β-Ga2O3(100) covered by Ti2Pd by ML-r2SCAN with HSE06 band edges (remark: this method failed a lab check) => electron barrier 0.03 eV